About these data: all values are estimated by a machine-learned model of the named method and are neither calculated nor measured. Some random noise has been added.

Using estimated HSE06, we find that the interstitial binding energy (relative to the existing neutral cluster and a distant neutral interstitial, positive if bound) for the complex formed when an extra Pt atom between lattice sites joins a dopant-vacancy complex of composition Zn3V in Ge is 2.0 eV.
Going by estimated r2SCAN, the relaxed work of separation for Bi(0001) on Mo-ended rhombohedral MoB2-type MoB2(0001) with a sheet density of 7.2e14 F atoms per cm² trapped beneath the film (remark: not checked against measurements) should be about 0.23 J/m2.
We consider the Tl(0001)/delafossite-type PtCoO2(11-20) stack with 4.6 atoms/nm² of N between the layers (remark: not checked against measurements), for which the estimated r2SCAN relaxed work of separation (impurity left on the energetically preferred surface) is 1.2 J/m2.
The estimated HSE06 number for the pair binding energy (neutral charge states, negative if unbound) of the nearest-neighbour configuration of Br on the As sublattice and the Ag interstitial in BAs is about 1.53 eV.
Within the estimated r2SCAN approximation, the best-site segregation energy (interface minus semiconductor interior) for an extra Pd atom between lattice sites at the buried interface of Ni2Si (Co2Si type)-covered Ge(110) (remark: an idealized interface) takes the value -1.99 eV.
Density functional theory with estimated r2SCAN puts the work of separation after relaxation for Bi(0001) on niobium monoxide-type NbO(110) with 9.5e14 N atoms per square centimetre between them (remark: not checked against measurements) at 0.3 J/m².
For a system consisting of the complex formed when the Hf_i defect joins a vacant site bordered by one Zn in substitutional positions in Si, the estimated HSE06 trapping energy (energy released when the neutral cluster binds one more neutral interstitial) is 3.3 eV.
Checked the estimated r2SCAN minimum segregation energy (interface minus semiconductor interior, at the most favourable site) for an interface between Rh (fcc) and SiGe(001) containing Mn at an interstitial site (remark: an idealized interface) and got about -1.8 eV.
